tetragonal Nd2CuO4 (neodymium cuprate) [I4/mmm], (103) surface by ML-r²SCAN+U+rVV10 (remark: 4f levels left out) => E_vac − E_VBM 5.7 eV
KInS2 [I4/mcm], (100) surface by ML-r2SCAN meta-GGA => E_vac − E_VBM 6.3 eV
monoclinic TlSc3Te5 [C2/m], (131) surface by ML-r2SCAN meta-GGA => E_vac − E_VBM 5.1 eV
tetragonal MgCN2 (magnesium cyanamide) [I-42d], (105) surface by ML-r2SCAN meta-GGA => E_vac − E_VBM 5.6 eV